{"formula": "SrZrO3/K0.5Na0.5Ta0.5Nb0.5O3 heterojunction (substrate: KTa0.25Sb0.75O3(001))", "xc": "an ML model of a dielectric-dependent hybrid + spin-orbit coupling", "remark": "this method failed a lab check", "CBM of K0.5Na0.5Ta0.5Nb0.5O3 relative to SrZrO3 [eV]": -2.13}